Estimates from a network trained on simulations for real and hypothetical materials:

[ML-r2SCAN meta-GGA] titanium containing dissolved nickel at 850 kelvin: free energy change per solute atom on segregation from the bulk to grain boundaries = -0.6 eV
[ML-r2SCAN meta-GGA] copper containing dissolved lithium at 900 kelvin: free energy change per solute atom on segregation from the bulk to grain boundaries = -0.2 eV
[ML-r2SCAN meta-GGA] Zn in Ag at 800 K: free energy change per solute atom on segregation from the bulk to grain boundaries = -0.1 eV
[ML-r2SCAN meta-GGA] platinum containing dissolved sulfur at 400 kelvin: free energy change per solute atom on segregation from the bulk to grain boundaries = -1.3 eV
[ML-r2SCAN meta-GGA] copper containing dissolved yttrium at 650 kelvin: free energy change per solute atom on segregation from the bulk to grain boundaries = -1.4 eV
[ML-r2SCAN meta-GGA] cobalt containing dissolved sulfur at 500 kelvin: free energy change per solute atom on segregation from the bulk to grain boundaries = -1.1 eV
[ML-r2SCAN meta-GGA] Br in Ni at 850 K: free energy change per solute atom on segregation from the bulk to grain boundaries = -1.2 eV
[ML-r2SCAN meta-GGA] tantalum containing dissolved iodine at 800 kelvin: free energy change per solute atom on segregation from the bulk to grain boundaries = -1.2 eV
[ML-r2SCAN meta-GGA] ruthenium containing dissolved yttrium at 800 kelvin: free energy change per solute atom on segregation from the bulk to grain boundaries = -1.1 eV
[ML-r2SCAN meta-GGA] copper containing dissolved phosphorus at 500 kelvin: free energy change per solute atom on segregation from the bulk to grain boundaries = -0.9 eV
[ML-r2SCAN meta-GGA] tantalum containing dissolved lithium at 600 kelvin: free energy change per solute atom on segregation from the bulk to grain boundaries = -0.9 eV
[ML-r2SCAN meta-GGA] aluminum containing dissolved iodine at 700 kelvin: free energy change per solute atom on segregation from the bulk to grain boundaries = -1.8 eV
[ML-r2SCAN meta-GGA] ruthenium containing dissolved iridium at 550 kelvin: free energy change per solute atom on segregation from the bulk to grain boundaries = -0.2 eV
[ML-r2SCAN meta-GGA] molybdenum containing dissolved vanadium at 700 kelvin: free energy change per solute atom on segregation from the bulk to grain boundaries = 0.0 eV
[ML-r2SCAN meta-GGA] Au in Cu at 800 K: free energy change per solute atom on segregation from the bulk to grain boundaries = -0.3 eV
[ML-r2SCAN meta-GGA] K in Pd at 650 K: free energy change per solute atom on segregation from the bulk to grain boundaries = -0.9 eV
[ML-r2SCAN meta-GGA] aluminum containing dissolved boron at 850 kelvin: free energy change per solute atom on segregation from the bulk to grain boundaries = -0.8 eV
[ML-r2SCAN meta-GGA] copper containing dissolved arsenic at 700 kelvin: free energy change per solute atom on segregation from the bulk to grain boundaries = -0.6 eV
[ML-r2SCAN meta-GGA] In in Au at 600 K: free energy change per solute atom on segregation from the bulk to grain boundaries = -0.3 eV
[ML-r2SCAN meta-GGA] palladium containing dissolved calcium at 550 kelvin: free energy change per solute atom on segregation from the bulk to grain boundaries = -0.6 eV
[ML-r2SCAN meta-GGA] molybdenum containing dissolved selenium at 850 kelvin: free energy change per solute atom on segregation from the bulk to grain boundaries = -1.4 eV
[ML-r2SCAN meta-GGA] platinum containing dissolved nitrogen at 700 kelvin: free energy change per solute atom on segregation from the bulk to grain boundaries = -0.3 eV
[ML-r2SCAN meta-GGA] gold containing dissolved platinum at 400 kelvin: free energy change per solute atom on segregation from the bulk to grain boundaries = -0.1 eV
[ML-r2SCAN meta-GGA] Ru in Ti at 550 K: free energy change per solute atom on segregation from the bulk to grain boundaries = -0.5 eV